Surrogate-model predictions for possibly hypothetical materials (not calculations).

Zn3Si4Hg3P4Se8 (I-42d) by ML-r2SCAN => incompressibility 59 GPa
KVTe3I9 (P21/m) by ML-r²SCAN+rVV10 => incompressibility 12.9 GPa